Neural-network predictions for known or invented materials (not simulated directly)

Ge at the P position (Ge_P) in monoclinic BaP₃ (C2/m) (in the growth that favours it most) was studied in ML-r²SCAN+rVV10 with HSE06 band edges (remark: further charges may be stable), where its formation energy (E_F = E_g/2) equals 0.77 eV.
A H interstitial defect (Hᵢ) in triclinic Zr₁₂O₂₃ (P1) was studied in an ML model of the study of a defect (r²SCAN, against HSE06's band edges) (remark: further charges may be stable), where its mid-gap defect formation energy in the most favourable chemical-potential limit equals 0.95 eV.
Within ML-r²SCAN+rVV10 with HSE06 band edges, Zr at the Sn position (Zr_Sn) in rhombohedral SnCdTe₂ (R3m) (in the growth that favours it most) (remark: further charges may be stable) is found to have a formation energy (E_F = E_g/2) of 1.64 eV.
Within ML-r²SCAN+rVV10 with HSE06 band edges, antisite S on the Ge sublattice (S_Ge) in triclinic ordered GeSe₀.₇₅S₀.₂₅ (P1̄) (in the growth that favours it most) (remark: further charges may be stable) is found to have a formation energy (E_F = E_g/2) of 1.84 eV.